Approximate values: calculated results with some random noise added.

With the approximate HSE06 functional, the binding energy Eb ((C_Al–N_O) (q = -4) formed from C_Al (q = -3) + N_O (q = -1), positive = bound) for a C–N defect pair (C_Al–N_O) in alpha-Al2O3 (R-3c) (remark: C_Al–N_O(-4) has rearranged away from the named sites; C_Al–N_O(-4) may not be converged; the host may rearrange around C_Al–N_O(-4); the host may rearrange around C_Al(-3)) works out to -0.51 eV.
For a Ga–H defect pair (Ga_Al–H_i) in AlN, we find the approximate HSE06 binding energy Eb (EF at the CBM, positive = bound) to be about 0.16 eV.
According to approximate PBE0, the binding energy Eb ((Al_Zn–H_i) (q = +2) formed from Al_Zn (q = +1) + H_i (q = +1), positive = bound) for an Al–H defect pair (Al_Zn–H_i) in ZnO equals -0.7 eV.
The entry for Ge on Si's site next to interstitial Si in diamond cubic Si (Fd-3m) records the approximate HSE06 binding energy Eb (EF at the CBM, positive = bound) as 0.05 eV.
Question: For a Ga–Zn defect pair (Ga_Sb–Zn_Ga) in GaSb, what is the binding energy Eb (EF at the CBM, positive = bound) in approximate HSE06? Answer: -0.84 eV.
Using approximate HSE06, we find that the binding energy Eb ((Al_Ga–Hf_In) (q = +1) formed from Al_Ga (q = 0) + Hf_In (q = +1), positive = bound) for an Al–Hf defect pair (Al_Ga–Hf_In) in InGaZnO4 (P2/m, an ordered alloy) is -0.1 eV.
Checked the approximate r2SCAN binding energy Eb ((W_In–Zn_Ga) (q = +2) formed from W_In (q = +3) + Zn_Ga (q = -1), positive = bound) for a W–Zn defect pair (W_In–Zn_Ga) in InGaZnO4 (P2/m, an ordered alloy) (remark: W_In(+3) may not be converged) and got about 0.76 eV.
